# Approximate values from a learned model for real and hypothetical materials

## K2CaNb2O7 (C2/m)
ML-r²SCAN shifted to the HSE06 gap results
direct absorption onset at α = 10 μm⁻¹: 4.85 eV